| crystal | symmetry | theory | remark | highest Γ-point phonon frequency [cm-1] |
|---|---|---|---|---|
| Br₃PbTl | Cmcm | ML-HSEsol | without LO-TO splitting | 140 |
| Bi6UO12 | R-3 | ML-r²SCAN | without LO-TO splitting | 731 |